Output of a DFT surrogate (not simulated directly):

We ran ML-r2SCAN and r2SCAN+rVV10 on Tl2ThCl6 (space group No. 164) and found that its ε_s is 14.2.
When ordered Ge0.5Si0.5As (space group No. 10) is calculated with ML-r2SCAN, the ε_s is 8.9.
We ran ML-r2SCAN on SrCaIn4GeN6 (space group No. 121) and found that its ε_s is 18.0.
We ran ML-r2SCAN and HSE06 on RaPdF6 (space group No. 166) and found that its ε_s is 6.6.
We ran ML-B3LYP on La7Na8GaO16 (space group No. 8) and found that its ε_s is 16.6.
We ran ML-r2SCAN and r2SCAN+rVV10 on InHfPSe6 (space group No. 12) and found that its ε_s is 14.8.
We ran ML-r2SCAN+U, with HSE06's ε∞ on Ba2Zn(OH)6 (space group No. 14) and found that its ε_s is 13.9.
We ran ML-r2SCAN on PtGe4O9 (space group No. 5) and found that its ε_s is 7.7.